film of Rh(001) on Mo$_{2}$C(111) by ML-r2SCAN+rVV10 (remark: this method failed a lab check) → separation work 4.6 J/m2
film of Os(0001) on NiSi$_{2}$(111) by ML-r2SCAN+rVV10 (remark: this method failed a lab check) → separation work 3.9 J/m2
Mg(0001) on WB(112) (α-MoB structure) by ML-r2SCAN+rVV10 (remark: this method failed a lab check) → separation work 2.4 J/m2
film of CuPd(110) on ZrO2-terminated BaZrO$_{3}$(001) by ML-r2SCAN+rVV10 (remark: this method failed a lab check) → separation work 1.3 J/m2
film of La(001) on LiYF$_{4}$(101) by ML-r2SCAN+rVV10 (remark: this method failed a lab check) → separation work 0.7 J/m2
film of Na(110) on BeO(10−10) by ML-r2SCAN+rVV10 (remark: this method failed a lab check) → separation work 0.3 J/m2
film of Ag(001) on TaB(101) by ML-r2SCAN+rVV10 (remark: this method failed a lab check) → separation work 2.5 J/m2
film of Be(0001) on Al-terminated V$_{2}$AlC(0001) by ML-r2SCAN+rVV10 (remark: this method failed a lab check) → separation work 2.8 J/m2
film of Zn(0001) on BaF$_{2}$(111) by ML-r2SCAN+rVV10 (remark: this method failed a lab check) → separation work 0.4 J/m2
film of AgMg(110) on LaAlO$_{3}$(11−20) by ML-r2SCAN+rVV10 (remark: this method failed a lab check) → separation work 1.1 J/m2
film of Mo(110) on NiGe(111) by ML-r2SCAN+rVV10 (remark: this method failed a lab check) → separation work 3.8 J/m2
In(101) on K-ended KMgF3(001) (cubic perovskite structure) by ML-r2SCAN+rVV10 (remark: this method failed a lab check) → separation work 0.2 J/m2
Au(001) on Li2SiO3(100) (lithium metasilicate structure) by ML-r2SCAN+rVV10 (remark: this method failed a lab check) → separation work 0.5 J/m2
film of Tl(0001) on ThO$_{2}$(110) by ML-r2SCAN+rVV10 (remark: this method failed a lab check) → separation work 0.7 J/m2
film of RuAl(110) on Ni$_{2}$Si(100) by ML-r2SCAN+rVV10 (remark: this method failed a lab check) → separation work 3.9 J/m2
film of CuZn(110) on SnO$_{2}$(101) by ML-r2SCAN+rVV10 (remark: this method failed a lab check) → separation work 1.7 J/m2
film of TiAl(101) on W-terminated W$_{2}$B(001) by ML-r2SCAN+rVV10 (remark: this method failed a lab check) → separation work 4.8 J/m2
film of Nb(110) on C-terminated WC(0001) by ML-r2SCAN+rVV10 (remark: this method failed a lab check) → separation work 6.6 J/m2
film of Os(0001) on AlPO$_{4}$(10−12) by ML-r2SCAN+rVV10 (remark: this method failed a lab check) → separation work 1.0 J/m2
film of Cd(0001) on TiB(101) by ML-r2SCAN+rVV10 (remark: this method failed a lab check) → separation work 2.0 J/m2
film of Cd(0001) on CaSnO$_{3}$(001) by ML-r2SCAN+rVV10 (remark: this method failed a lab check) → separation work 0.8 J/m2
film of Sb(0001) on O-terminated PdCoO$_{2}$(0001) by ML-r2SCAN+rVV10 (remark: this method failed a lab check) → separation work 1.5 J/m2
film of Nb(110) on Al$_{2}$SiO$_{5}$(101) by ML-r2SCAN+rVV10 (remark: this method failed a lab check) → separation work 1.4 J/m2
film of V(110) on RuSi(110) by ML-r2SCAN+rVV10 (remark: this method failed a lab check) → separation work 4.9 J/m2